These notes report only estimates from a machine-learned model of what the named methods would give, not calculations or measurements. Some random noise has been added.

Our ML-estimated hybrid DFT (HSE06) estimate of the association energy (neutral pair from neutral constituents, energy cost of separating the pair) for a Cu–Nb defect pair (Cu_i–Nb_i) in boron nitride (F-43m, No. 216) is 2.2 eV.
This section concerns a pair made of substitutional As on the O site and the Co interstitial in fluorite CeO$_2$, whose binding energy of the complex (positive if bound) for neutral pair from neutral constituents in ML-estimated hybrid DFT (HSE06) is 1.7 eV.
If ML-estimated hybrid DFT (HSE06) is used for interstitial Co next to interstitial Cr in Si2N2O (Cmc21), the resulting complex binding energy (> 0 is attractive) for neutral pair from neutral constituents is 2.5 eV.
For the Pt(001)/KCl(110) (rock salt structure) interface after the addition of 2.9e14 P atoms per square centimetre (remark: this method failed a lab check: a work of adhesion's change between two substrates), the interfacial work of separation expected from ML-estimated r2SCAN+rVV10 is 0.5 J m-2.
Turning to an interstitial H atom at the interface of Si(111) with an overlayer of PdGa (relaxed from COD 8103055) (remark: an idealized interface), the ML-estimated DFT (r2SCAN) best-site segregation energy (interface minus semiconductor interior) amounts to about -0.7 eV.
With ML-estimated r2SCAN+rVV10, the work of separation for a film of Au(001) on Li₂SiO₃(100) (lithium metasilicate structure) with O at 1.00 monolayer coverage at the interface (remark: this method failed a lab check: a work of adhesion's change between two substrates) is 0.3 J m-2.
ML-estimated DFT (r2SCAN) | one Li atom in an interstitial position at the interface of Si(001) with an overlayer of HfB₂ (AlB2 type) (remark: an idealized interface) | segregation energy (minimum dopant energy over interface sites minus its energy within the semiconductor) | -0.29 eV
For reference, the ML-estimated DFT (r2SCAN) interface segregation energy (referenced to the dopant inside the semiconductor, negative if the best interface site attracts it) for an extra Ag atom between lattice sites at the interface between HfB₂ and Si(001) (remark: an idealized interface) is -1.22 eV.
Note on the Te-W pair (Te_{Ge}–W_{Ge}) in Ge: binding energy of the complex for neutral defects (isolated defects minus complex) with ML-estimated hybrid DFT (HSE06) is 1.8 eV.
In this work, the relaxed adhesion energy (work per area to split the interface, minimized over which surface keeps the impurity) for the Co(0001)/Mo₂C(101) (ζ-Fe2N structure) interface with 0.39 ML of C (remark: this method has passed no lab check, and failed one on pairs that react) at the ML-estimated r2SCAN+rVV10 level is about 3.7 J m-2.
